Estimates, from a fitted model

Each compound, then its ML-estimated band gap [eV]
Li0.92In2CuTl0.08Se4 1.40
Be2Ge 0.93
Sm0.5La1.5TeO2 2.48
Al2Cu0.57Ni0.43O4 2.74
Mg0.4Zn0.6S 4.14
AgZr5SH10ClN2 2.43
C2H4O6Ru 3.67
Ba2As2O5 3.61